Approximate values from a learned model for possibly hypothetical materials (not calculations)

CaO4SiZn (No. 62) / ML-r²SCAN / hole mass 3.2 m_e